Surrogate-model predictions for materials that may not exist (not first-principles results):

Calculations on the β-Al₀.₇₅In₀.₅Ga₀.₇₅O₃/β-AlInₓGa₁₋ₓO₃ (x = 0.5) heterojunction on β-Al₀.₂₅Ga₁.₇₅O₃(2̄01) with an ML model of a dielectric-dependent hybrid + SOC (remark: this method failed a lab check) yield a VBO (β-Al₀.₇₅In₀.₅Ga₀.₇₅O₃ relative to β-AlIn₀.₅Ga₀.₅O₃) of 0.1 eV.